Surrogate-model predictions

ML-HSE06 run on HfO2 in Pca21, vacancy of O next to interstitial Cu (remark: shallow levels aren't counted) finished: E(3-/4-) - E_VBM = 6.05 eV
ML-predicted HSE06 run on A-lanthanum oxide, pair made of an As-for-La substitution and a F-for-O substitution (remark: shallow levels aren't counted) finished: E(+/-) - E_VBM = 3.63 eV
ML-estimated HSE06 run on 3C-silicon carbide, pair made of a Ge-for-Si substitution and a Pt-for-C substitution (remark: shallow levels aren't counted) finished: E(2+/+) - E_VBM = 0.75 eV
ML-HSE06 run on rutile TiO2 in P42/mnm, Nb on Ti's site next to Si on Ti's site (remark: shallow levels aren't counted) finished: E(2+/+) - E_VBM = 0.3 eV
ML-predicted HSE06 run on bixbyite indium oxide, pair made of an As-for-In substitution and a Mo-for-In substitution (remark: shallow levels aren't counted) finished: E(2+/+) - E_VBM = 2.44 eV
surrogate HSE06 run on GaN (gallium nitride), pair made of a Nb-for-Ga substitution and a P-for-N substitution (remark: shallow levels aren't counted) finished: E(2+/+) - E_VBM = 2.01 eV
ML-estimated HSE06 run on AlN (aluminum nitride), pair made of a C-for-N substitution and an interstitial Cl atom (remark: shallow levels aren't counted) finished: E(3+/2+) - E_VBM = 0.27 eV
ML-HSE06 run on Si (silicon), pair made of substitutional Ag and substitutional Te (remark: shallow levels aren't counted) finished: E(+/0) - E_VBM = 0.41 eV
surrogate HSE06 run on CaF2 in Fm-3m, Nb on Ca's site next to P on Ca's site (remark: shallow levels aren't counted) finished: E(2-/3-) - E_VBM = 8.27 eV
estimated HSE06 run on Ge (germanium), pair made of substitutional Se and an interstitial Na atom (remark: shallow levels aren't counted) finished: E(3+/+) - E_VBM = 0.36 eV
ML-HSE06 run on β-silicon nitride, pair made of a Se-for-N substitution and a Ti-for-Si substitution (remark: shallow levels aren't counted) finished: E(0/-) - E_VBM = 4.46 eV
ML-HSE06 run on monoclinic ordered Hf0.5Zr0.5O2 in Pc, pair made of an In-for-Hf substitution and a Ti-for-Hf substitution, an ordered alloy (remark: shallow levels aren't counted) finished: E(-/2-) - E_VBM = 3.93 eV
surrogate HSE06 run on zinc-blende GaAs in F-43m, Na on Ga's site next to interstitial F (remark: shallow levels aren't counted) finished: E(2-/3-) - E_VBM = 0.91 eV
ML-estimated HSE06 run on 2H-tungsten diselenide in P6_3/mmc, pair made of a Be-for-W substitution and a Si-for-W substitution (remark: shallow levels aren't counted) finished: E(0/-) - E_VBM = 0.42 eV
ML-predicted HSE06 run on zinc-blende Si0.5Ge0.5, pair made of a N-for-Ge substitution and an interstitial Mn atom, an ordered alloy (remark: shallow levels aren't counted) finished: E(+/0) - E_VBM = 0.46 eV
ML-predicted HSE06 run on cubic Sc2O3 in Ia-3, In on Sc's site next to interstitial Ni (remark: shallow levels aren't counted) finished: E(0/2-) - E_VBM = 5.24 eV